# Surrogate-model predictions (not first-principles results)

ML-r2SCAN+U+rVV10 gives a (001) slab of Sr2ZnO3 [No. 71] an ionization potential of 3.31 eV.
ML-r2SCAN with HSE06 band edges predicts that an oxygen self-interstitial (O_i) in NaCuO [No. 139] (remark: further charges may be stable) has a transition level above valence band (0/-1) of 1.31 eV.
ML-DFT-r2SCAN gives a (001) slab of KBF4 [No. 62] an ionization potential of 9.38 eV.
an ML model of a dielectric-dependent hybrid + SOC gives the interface of PbHf0.25Ge0.75O3 with Ba0.5Pb0.5TiO3 (substrate: LaScO3(001)) (remark: this method failed a lab check) an electron barrier from the first layer into the second of -0.27 eV.
ML-DFT-PBEsol gives the (21-30) surface of GdTaB4 [P6/mmm] a surface energy of 2.85 J/m2.
ML-r2SCAN+rVV10 on a learned potential's paths predicts that Ga_i diffusion in ReGa31Sb8As24 [No. 160] (ion charge: 1, path: the easiest) has a migration barrier of 0.69 eV.
ML-DFT-r2SCAN gives amorphous SiO2/HfO2 with an oxide layer of 75% Na and 25% Nd (remark: a learned potential made the glass; this method failed a lab check; the HfO2 is largely crystalline) a threshold shift of -1.378 V.
ML-r2SCAN+rVV10 with HSE06 band edges gives the Ta2O5 (100)–Rh (001) interface an electron barrier of 1.36 eV.
ML-DFT-r2SCAN predicts that LiMgCdGaO4 [Pc] has a shear modulus of 37.7 GPa.
ML-r2SCAN+rVV10 predicts that Si13H10FeO5 [No. 2] has a formation energy of -0.60 eV/atom.
ML-r2SCAN+rVV10 predicts that bilayer Na2Hf(OH)6 (remark: this method failed a lab check) has a work of separation of 0.456 J/m².
ML-r2SCAN+rVV10 predicts that TiGa2Te4 [R-3m] has a bulk modulus of 29.5 GPa.